Surrogate-model predictions

We ran ML-HSE06 on an extra, interstitial Fe atom beside a Sc_Hf substitution in monoclinic HfO2 and found that its E_B (neutral) is 3.58 eV.
We ran ML-estimated HSE06 on F on C's site next to interstitial Cr in 3C-SiC and found that its stabilization energy of the pair in F_C(+1) + Cr_i(+1) → F_C–Cr_i(+2) is 0.92 eV.